ML-r2SCAN meta-GGA predicts that Zn3Si2O7 [P21] has an effective hole mass of 5.3 m_0.
ML-r2SCAN+rVV10 predicts that amorphous Zn44Ga33Zr23 oxide (remark: a learned potential made the glass) has a per-atom formation energy of -2.29 eV atom⁻¹.
ML-r2SCAN meta-GGA predicts that orthorhombic Ga4PdRhSc2 [#38] has a K_0 of 120 GPa.
ML-r2SCAN+rVV10 with HSE06 band edges predicts that Zn vacancy in Zn2SiS4 [C2] (remark: further charges may be stable) has a transition level ε(-/0) measured from the VBM of 1.00 eV.
ML-r2SCAN meta-GGA gives trigonal AuBa6PdPt [#163] a free-carrier plasma frequency of 1.99 eV.
ML-r2SCAN meta-GGA gives trigonal AgCa7O48Pt24(10-10) [#157] a surface formation energy of 1.35 J m-2.
ML-r2SCAN+rVV10 predicts that Li5Cd2Sc2Bi5 [C2/m] has a modulus of elasticity in shear of 24.0 GPa.
ML-r2SCAN with HSE06's shift predicts that amorphous Si0.45Al0.43Sr0.12O0.67N0.67 (remark: a learned potential made the glass; this method failed a lab check) has a predicted Tauc bandgap E_g of 4.79 eV.
ML-r2SCAN meta-GGA gives rhombohedral AlCr2MnMo(11-20) [#160] a surface formation energy of 2.28 J m-2.
ML-HSE06 hybrid DFT gives rhombohedral Br12ORb2Zr3 [#166] an electronic dielectric constant of 3.47.
ML-r2SCAN meta-GGA predicts that amorphous La38Sb38Sc24 oxynitride with 34% N (remark: a learned potential made the glass) has a ΔE_form of -2.19 eV atom⁻¹.
ML-HSE06 hybrid DFT predicts that tetragonal AlAsIr6 [#123] has a predicted energy gap of 0.00 eV.
ML-r2SCAN meta-GGA gives monoclinic AgGa15Ge2InRh10 [#12] a modulus of elasticity in shear of 46.1 GPa.
ML-r2SCAN meta-GGA gives monoclinic Cu2O3Pd [#12] (temperature: 300) a κ_L (avg., isotopically pure, 300 K, r2SCAN-BTE) of 30.2 W/m-K.
ML-r2SCAN+rVV10 predicts that monolayer arsenene on CoSi2(110) has an ideal work of separation (unrelaxed) of 1.34 J m-2.
ML-r2SCAN meta-GGA predicts that a neutral aluminum vacancy (V_Al) in tetragonal Al2C2La [#127] (Al-rich) has a defect formation enthalpy ΔH_f of 2.15 eV.